Machine-learning estimates, not calculations

Compound	Method	Remark	W_sep [J/m²]
molybdenum disilicide-structured MoSi₂(110) with a Cu₃Au(111) overlayer	ML-estimated r2SCAN+rVV10	this method has passed no lab check, and failed one on pairs that react	3.12
Fm-3m Tl2PtCl6(111) on P-3m1 SnSe2(0001)	ML-estimated r2SCAN+rVV10	-	0.26
I-42d ZnSnAs2(110) on R-3m KPrS2(10-14)	ML-estimated r2SCAN+rVV10	-	0.51
I41/amd Sn(100) on Fm-3m AgCl(110)	ML-estimated r2SCAN+rVV10	this method failed a lab check: work of separation	0.79
Al(110) with an Ir(111) overlayer	ML-estimated r2SCAN+rVV10	-	4.99
P63/mmc Ru(0001) on Cmce Ga(001)	ML-estimated r2SCAN+rVV10	-	3.54
PtGeSe(010) with a Zr(10-11) overlayer	ML-estimated r2SCAN+rVV10	this method failed a lab check: work of separation	2.99
LaBO₃(101) with a NiSi(001) overlayer	ML-estimated r2SCAN+rVV10	this method failed a lab check: work of separation	1.08
Nd₂O₃(0001) with a Na(111) overlayer	ML-estimated r2SCAN+rVV10	this method failed a lab check: work of separation	0.5
Sb₂Te₃(0001) with a HfS₂(0001) overlayer	ML-estimated r2SCAN+rVV10	-	0.24
YbIn(110) with a Ta₅B₆(010) overlayer	ML-estimated r2SCAN+rVV10	-	3.05
C40-structured NbSi₂(11−21) with an Os(0001) overlayer	ML-estimated r2SCAN+rVV10	this method has passed no lab check, and failed one on pairs that react	5.02
Bi₂Te₃(0001) with a ZrB₂(10-11) overlayer	ML-estimated r2SCAN+rVV10	this method failed a lab check: work of separation	1.03
Pm-3m NbO(100) on Amm2 BaTiO3(100)	ML-estimated r2SCAN+rVV10	this method failed a lab check: work of separation	3.91
LaInO₃(110) with a BiTaO₄(010) overlayer	ML-estimated r2SCAN+rVV10	-	1.13
P63/mmc Na3P(10-10) on P41212 TeO2(101)	ML-estimated r2SCAN+rVV10	-	1.62
Sr₂SnS₄(010) with a PbS(110) overlayer	ML-estimated r2SCAN+rVV10	-	0.56
P4/mmm TiAl(101) on Pna21 CdP2(100)	ML-estimated r2SCAN+rVV10	this method failed a lab check: work of separation	1.83
PtSb(10-11) with a Nb₄N₅(100) overlayer	ML-estimated r2SCAN+rVV10	-	2.04
WSe₂(0001) with a Tl(10-10) overlayer	ML-estimated r2SCAN+rVV10	this method failed a lab check: work of separation	0.46
InSe(0001) [P6₃/mmc] with a TaNi₃(010) overlayer	ML-estimated r2SCAN+rVV10	this method failed a lab check: work of separation	1.55
NaLuS₂(10-14) with a BiOBr(001) overlayer	ML-estimated r2SCAN+rVV10	-	0.45
I4/mmm Ba2ZrO4(001) on F-43m YPtSb(100)	ML-estimated r2SCAN+rVV10	-	0.8
P63/mmc Zr(0001) on P63/mmc Cr2AlC(10-10)	ML-estimated r2SCAN+rVV10	-	3.28
Mg₃Sb₂(01-11) with a NbGe₂(0001) overlayer	ML-estimated r2SCAN+rVV10	this method failed a lab check: work of separation	1.12
Te(10-10) with a t-ZrO₂(100) overlayer	ML-estimated r2SCAN+rVV10	-	0.33
Pt(111) with a ZrB₂(10-11) overlayer	ML-estimated r2SCAN+rVV10	-	4.57
Hf₃AlN(001) with a V(100) overlayer	ML-estimated r2SCAN+rVV10	-	3.74
Fd-3m YRh2(100) on Pbca HfO2(010)	ML-estimated r2SCAN+rVV10	this method failed a lab check: work of separation	2.31
Sr₂GeSe₄(010) with a HfSi(110) overlayer	ML-estimated r2SCAN+rVV10	this method failed a lab check: work of separation	1.02
P-6m2 LiPd(10-10) on Cmcm ZrTe5(010)	ML-estimated r2SCAN+rVV10	-	1.4
Cu₂ZnGeTe₄(001) with a VIr₃(100) overlayer	ML-estimated r2SCAN+rVV10	this method failed a lab check: work of separation	3.48